FeAs₄ (space group C222₁, No. 20), silicon substitutional on arsenic by ML-r²SCAN with HSE06 band edges (remark: further charges may be stable) -> (0/-1) thermodynamic transition level above the valence band edge 0.32 eV